Output of a DFT surrogate for known or invented materials (not first-principles results):

| crystal | symmetry | system | method | remark | result |
|---|---|---|---|---|---|
| Au3HfSc | C2/m | - | ML-r²SCAN | - | plasma energy ħω_p 3.02 eV |
| Fe2Si2Y | Pmm2 | Si and Fe on each other's sites, charge: 0 | ML-r²SCAN | - | formation energy of a pair of neighbouring anti-site defects 1.93 eV |
| film of MgCu2 on SiGe(110) | - | - | ML-r2SCAN with HSE06 band edges | this method failed a lab check | n-SBH 0.67 eV |
| Ge2KO6Tm | C2/c | - | ML-r²SCAN | - | hole effective mass 4.6 m0 |
| NiAl(110) [Pm-3m]/GaBO3(10-14) [R-3c] interface | - | - | ML-r2SCAN+rVV10 with HSE06 band edges | this method failed a lab check | n-SBH 1.86 eV |
| C34H44 | P-1 | - | ML-r²SCAN | - | electronic part of the relative permittivity at the r²SCAN level 2.75 |
| In0.875Ga0.125As/InAs0.375P0.625 on InP(001) | - | - | ML-HSE06 + spin-orbit coupling | this method failed a lab check | band offset VBM(first layer) − VBM(second layer) 0.31 eV |
| (106)-oriented Co6Mg2Ti2Y3Zn27 surface | I41/amd | - | ML-RPBE | - | Ead of O using RPBE -1.63 eV |
| MgMoTeO6 (2L) | - | - | ML-r2SCAN+rVV10 | this method failed a lab check | reversible work of separation per unit interface area 0.513 J m⁻² |
| Dy4Se3TaO14 | R-3m | - | ML-r²SCAN | - | bulk modulus K 148 GPa |
| Sr2Sc2Cu5Pt7Rh16 | Cm | - | ML-r²SCAN | - | shear modulus G 81 GPa |
| single-layer α-In2Se3 (tetrahedral In down) contacted by MoSi2(110) | - | - | ML-r2SCAN+rVV10 with HSE06 band edges | this method failed a lab check | n-SBH 0.15 eV |
| Sc3Te4 | I-43m | (100) surface | ML-RPBE | - | CO adsorption energy (RPBE) -0.65 eV |
| Gd3O7Ru | Cmc21 | - | ML-r²SCAN | without LO-TO splitting | maximum zone-center phonon frequency (no LO-TO splitting) 769 1/cm |
| (10-17)-oriented N2STi2 surface | P63/mmc | from the bulk band edges | ML-HSE | - | ionization energy 5.39 eV |
| NbTe4Ti2 | C2/m | - | ML-r2SCAN+rVV10 | - | predicted band-gap energy 0.00 eV |
| Li2NaRb3Se12Y6 | Imm2 | - | ML-DD-r2SCANH with spin-orbit coupling | - | predicted band-gap energy 3.05 eV |
| Hf3O12SnSr4 | P-1 | carbon dopant on an oxygen site (C_O), in the growth that favours it most | ML-r2SCAN with HSE06 band edges | further charges may be stable | energy of defect formation with the Fermi level at the gap centre 4.91 eV |
| In0.125Al0.5Ga0.375As/GaAs0.5625P0.4375 heterojunction, (001) orientation, at the in-plane lattice constant of GaAs | - | - | ML-HSE06 + spin-orbit coupling | this method failed a lab check | band offset CBM(second layer) − CBM(first layer) -0.05 eV |
| La(0001) [P63/mmc]/Bi2Te2Se(0001) [R-3m] interface, lattice match 2 | - | - | ML-r2SCAN+rVV10 with HSE06 band edges | this method failed a lab check | n-SBH -0.66 eV |
| Ba3P6Si4 | P21/m | silicon self-interstitial (Si_i) | ML-r2SCAN+rVV10 with HSE06 band edges | further charges may be stable | (+1/0) level relative to the valence band maximum 0.92 eV |
| AlGeN3Zn | P3m1 | - | ML-r²SCAN | - | formation energy -0.62 eV/atom |
| Pt(111) bonded to N-terminated MoN(11−20) | - | - | ML-r2SCAN+rVV10 | this method failed a lab check | interfacial cleavage energy 1.96 J m⁻² |
| La0.5Bi0.5Sc0.5Y0.5O3/SrHfO3 heterojunction, (001) orientation, at the in-plane lattice constant of LaGaO3 | - | - | an ML model of a dielectric-dependent hybrid + spin-orbit coupling | this method failed a lab check | band offset VBM(first layer) − VBM(second layer) 1.32 eV |